Estimates, from a fitted model

Columns: ML-estimated band gap [electron volts]; ML-estimated Debye temperature [K]; ML-estimated static dielectric constant; ML-estimated melting point [K]; ML-estimated average atomic volume [Å³ per atom]
cubic Pb0.92Cs0.08Te0.6Se0.35S0.05 (space group Fm-3m) 0.37 160 230 1118 32.6
Hg2AgGaTe4 0.33 150 17 940 31.5
SrHgGe0.85As0.15Se4 2.24 180 15 1047 27.6
GaSbS3 2.13 220 20 919 24.2
CuIn0.7Al0.3Se2 1.34 230 11 1267 23.4
Al0.3Ga0.7P 2.35 460 11 1747 20.3
Lu2B3ClO7 6.48 450 9 1703 11.56
Sb0.97Bi0.9025Zn0.0475S3.08 1.36 200 80 913 24.6
SrCuGe2O6 2.87 410 9 1563 13.05
MgV2CuF14 2.96 300 5.2 606 13.14
Na0.08K0.92Be2S6 3.19 300 7.4 899 20.7
SnZr0.21Ti0.79Se3 0.69 200 54 1118 24.3
CsV(TlO2)2 3.04 160 14 1033 21.0
triclinic Sr4Ti2Sb2O13 (space group P1) 3.16 500 28 2100 12.60
CdHgSeBr 2.14 120 16 769 28.1
Cs2EuSiSe5 1.55 140 10 1136 32.6
Cs4HgSe4H0.3Li0.7O0.5 1.70 120 9 806 35.3
Na2Mg2Te3O12 3.82 470 10 1406 11.78
SrMg2Bi2 0.44 230 16 1251 31.6
Cr4Cu3P5.82V0.18O24 2.37 550 8 1450 10.96
LiSe 1.48 260 12 896 19.82
Li2Cd2P3VO13 3.13 450 9 1161 11.92
Y2MoIr3O12 0.68 380 16 1674 11.80
Hg3Bi6S10I 1.19 160 65 966 25.8